These calculated values have been blurred a little, so none is exact.

If approximate r²SCAN+rVV10 with HSE06 band edges is used for tetragonal TaAs (001) on top of cubic GaP (100) (remark: this method failed a lab check: a barrier's change between two metals on one substrate), the resulting p-SBH is about 0.82 eV.
For the bulk-to-interface segregation energy ΔE_seg (Si0.5Ge0.5 bulk reference) of substitutional C on Ge or Si sites at the Si0.5Ge0.5/Si(001) interface (1.69×10¹⁴/cm²) (remark: the alloy is an ordered stand-in), approximate HSE06 yields -0.16 eV.
For La_Zr–Sr_Zr in m-ZrO2 (remark: the host may rearrange around La_Zr–Sr_Zr(-1)), approximate r2SCAN gives the metastable (−/2−) level relative to the valence band maximum as 1.24 eV.
Question: For the interface of AlAs on GaAs(001), what is the conduction band offset ΔEc (positive if lower in GaAs) in approximate HSE06? Answer: 0.32 eV.
In the approximate r2SCAN description of titanium containing dissolved copper at 450 kelvin, the ΔE_seg (deepest site) is -0.48 eV.
With the approximate HSE06 functional, the bulk-to-interface segregation energy ΔE_seg (InP bulk reference) for manganese substituted for aluminum or indium at the interface between In0.5Al0.5As and the InP(001) substrate (1.43×10¹⁴/cm²) works out to -0.06 eV.
